{"formula": "crystalline Ru3Sr/Al2O3 interface", "xc": "ML-DFT-r2SCAN", "remark": "a learned potential made the glass; this method failed a lab check", "eWF [eV]": 3.39}
{"formula": "ZrFe6Ge4", "sg": "R-3m", "case": "(0001) surface", "xc": "an ML model of the study of adsorption in HSE06+D4 (starting from r2SCAN's structures)", "S* adsorption energy ΔE_ads (hybrid DFT, HSE06+D4) [eV]": -1.84}